Estimates, from a fitted model

For each compound: ML-estimated point of fusion [K]; ML-estimated Debye temperature [K]
CdCuSb 893 210
Ti2La2Pb2O9 1638 347
Tl₀.₄₅Cs₂.₅₅EuCl₆ (Fm-3m) 938 132
I₃N 306 102
H5Sb 172 174
AgTaP₂S₆ 1049 214
Na₄CdAs₂ 1023 233
GdSeI 1545 156
BrCa₁₂LuO₁₇Pd₂ 1965 471
TaPt 2592 302
Sc5As2 1955 374
Br₁₀Ge₂Mg 406 134
AsCl3O 288 164
Zn₂Mn₃O₈ 1626 505
Pb₀.₇₁Cd₀.₂₉F₂ 1020 231
AgNSe₃ 532 147
I2O7 465 275
Pt3Cu5 1446 315
K4Yb3NiF15 1263 323
Ti₃Pd 1516 348
Tl2S3 663 142
RbInTe₂ 1044 141
Ag₃Pt 1405 240
V₂As 1947 433
Eu₂Ga 1075 169
Tm26Mg9Ru8 1208 212
Rb₃Pt 658 90.2
RbPbCl₃ 728 150
AgSb(AsSe₃)₂ 723 172
AlV 1846 537
LiGaBr4 542 154
Sr₃ScNi₃Ge₉B₁₂ 1589 463